Compound  Space group  Theory  Result
trigonal intermetallic Cs32Zr12Zn3Ag9  #164  ML-DFT (r2SCAN)  lowest plasma frequency ωp 0.59 eV
triclinic CrBO5  #1  ML-DFT (r2SCAN)  predicted smallest direct band-gap energy Eg,dir 1.45 eV